| compound | symmetry | theory | volume-specific absorption cross-section σ_abs/V of a small sphere in H₂O (700–1350 nm) [μm²/μm³] |
|---|---|---|---|
| WRu₇ | P-6m2 | ML-r2SCAN | 2.80 |
| Sn5SbTe4 | I4/m | ML-r2SCAN+rVV10 | 1.97 |
| Pt₂MnSi | Cmcm | ML-r2SCAN | 6.24 |
| Zr₅Pb₃Sn | P6₃/mcm | ML-r2SCAN | 5.00 |
| La₃Mg₂Sb₄ | C2/m | ML-r2SCAN+rVV10 | 4.25 |
| Hf₆C₅ | C2/c | ML-r2SCAN | 6.94 |
| ScAuIn₂ | I4/mmm | ML-r2SCAN | 3.14 |
| Ti2CoPt | Pmma | ML-r2SCAN | 5.23 |
| Mg₈Pt₂Ga | Imm2 | ML-r2SCAN | 4.05 |
| TiPdC | P6₃/mmc | ML-r2SCAN | 5.17 |
| SrMg2Ni2 | I4/mmm | ML-r2SCAN | 5.34 |
| Sr5Pt5Bi | P-6m2 | ML-r2SCAN | 6.75 |
| MoBi | Pmma | ML-r2SCAN | 3.64 |
| La₆Zn₂Sb | Immm | ML-r2SCAN | 4.63 |
| AuBi₂O | R-3m | ML-r2SCAN+rVV10 | 4.16 |
| ZrSc3SiNi3Os4 | P4mm | ML-r2SCAN | 4.47 |
| CaPaSb₂ | R-3m | ML-r2SCAN | 5.08 |
| CrCo₃Ni₄ | I4/mmm | ML-r2SCAN | 2.93 |
| NiV₂Se₅ | Cmcm | ML-r2SCAN+rVV10 | 4.94 |
| Ni₃InGa₂ | P-6m2 | ML-r2SCAN | 5.24 |
| Hf₂Ru₃In | P2/c | ML-r2SCAN | 4.85 |
| Ba₃GaSnBi₆ | Pm | ML-r2SCAN+rVV10 | 5.18 |
| Zr₂Ni₂Rh | P4/mbm | ML-r2SCAN | 4.93 |
| Pd₁₂In₃Ge | P4/mmm | ML-r2SCAN | 3.95 |
| Al₃C | R-3m | ML-r2SCAN | 4.45 |
| Ge4Cu2Ga5 | P2/m | ML-r2SCAN | 2.69 |
| Co₃PdWN₃ | Pm-3m | ML-r2SCAN | 4.75 |
| SrNiZn | C2/m | ML-r2SCAN | 6.99 |
| Ca2Pt3Sn | R-3m | ML-r2SCAN | 4.16 |
| Sc2MgC | P63/mmc | ML-r2SCAN | 7.65 |
| TiVS4 | C2/m | ML-r2SCAN+rVV10 | 5.31 |
| PuPd₃B | Imma | ML-r2SCAN | 5.34 |